Values estimated by a neural network for known or invented materials (not calculations):

RuAsP (space group P21/c), interstitial H by an ML model of the study of a defect (r²SCAN, against HSE06's band edges) (remark: further charges may be stable) => formation energy of the defect with the Fermi level at mid-gap, under growth conditions that favour it 1.46 eV
Cu2CdGeSe2S2 (space group C2, No. 5), phosphorus-on-selenium substitution by an ML model of the study of a defect (r²SCAN, against HSE06's band edges) (remark: further charges may be stable) => formation energy of the defect with the Fermi level at mid-gap, under growth conditions that favour it 1.07 eV
Bi2WO6 (space group Pca21), N on W's site by an ML model of the study of a defect (r²SCAN, against HSE06's band edges) (remark: further charges may be stable) => formation energy of the defect with the Fermi level at mid-gap, under growth conditions that favour it 4.94 eV
SiC (space group P63mc), Lu on Si's site by an ML model of the study of a defect (r²SCAN, against HSE06's band edges) (remark: further charges may be stable) => formation energy of the defect with the Fermi level at mid-gap, under growth conditions that favour it 3.84 eV
La2SiO5 (space group P21/c), Ti on Si's site, in the growth that favours it most by ML-r²SCAN with HSE06 band edges (remark: further charges may be stable) => defect formation energy at mid-gap 0.59 eV
HgCdS2 (space group Pmn21), interstitial S, in the growth that favours it most by ML-r²SCAN+rVV10 with HSE06 band edges (remark: further charges may be stable) => defect formation energy at mid-gap 1.17 eV
Zn8B12O25 (space group P-43m, No. 215), strontium-on-boron substitution, at the defect's most favorable μ limit by ML-r²SCAN with HSE06 band edges (remark: further charges may be stable) => defect formation energy at mid-gap 4.45 eV
ordered Mg0.4Cd0.6S (space group I-4m2, No. 119), cadmium-site vacancy, at the defect's most favorable μ limit by ML-r²SCAN+rVV10 with HSE06 band edges (remark: further charges may be stable) => defect formation energy at mid-gap 2.21 eV
aluminum sulfide (Al2S3) (space group I41/amd, No. 141), nitrogen-on-sulfur substitution, at the defect's most favorable μ limit by ML-r²SCAN with HSE06 band edges (remark: further charges may be stable) => defect formation energy at mid-gap 1.40 eV
La2CaGeO6 (space group P21, No. 4), chlorine-on-oxygen substitution, at the defect's most favorable μ limit by ML-r²SCAN with HSE06 band edges (remark: further charges may be stable) => defect formation energy at mid-gap 1.90 eV
Ag2Ga2SeS3 (space group C2, No. 5), magnesium-on-gallium substitution by an ML model of the study of a defect (r²SCAN, against HSE06's band edges) (remark: further charges may be stable) => formation energy of the defect with the Fermi level at mid-gap, under growth conditions that favour it 0.43 eV
Zn4TeSe3 (space group R3m), Te on Se's site, in the growth that favours it most by ML-r²SCAN+rVV10 with HSE06 band edges (remark: further charges may be stable) => defect formation energy at mid-gap -0.02 eV
Lu2NbAsO8 (space group I41/a, No. 88), native lutetium interstitial, at the defect's most favorable μ limit by ML-r²SCAN with HSE06 band edges (remark: further charges may be stable) => defect formation energy at mid-gap 5.14 eV
Ba2CdBiSb (barium cadmium bismuth antimonide) (space group Cmc21, No. 36), tellurium-on-antimony substitution, at the defect's most favorable μ limit by ML-r²SCAN with HSE06 band edges (remark: further charges may be stable) => defect formation energy at mid-gap 0.72 eV
CuHgBe2GaTe5 (space group C2221, No. 20), interstitial hydrogen atom by an ML model of the study of a defect (r²SCAN+rVV10, against HSE06's band edges) (remark: further charges may be stable) => formation energy of the defect with the Fermi level at mid-gap, under growth conditions that favour it 1.64 eV
Sn3WO6 (tin tungsten oxide) (space group C2/c, No. 15), interstitial carbon atom by an ML model of the study of a defect (r²SCAN+rVV10, against HSE06's band edges) (remark: further charges may be stable) => formation energy of the defect with the Fermi level at mid-gap, under growth conditions that favour it 3.40 eV